Machine-learning estimates for possibly hypothetical materials (not first-principles results)

We ran ML-r2SCAN+rVV10 with HSE06 band edges on 1L-GaS contacted by Pd(111) (remark: this method failed a lab check) and found that its n-type Schottky barrier is 1.16 eV.